Neural-network predictions (not calculations).

| formula | space group | system | method | remark | (0/+) thermodynamic transition level above the valence band edge [eV] |
|---|---|---|---|---|---|
| In2AsP | R3m, no. 160 | point defect Ni_i | ML-DFT-HSE06 | further charges may be stable | 0.41 |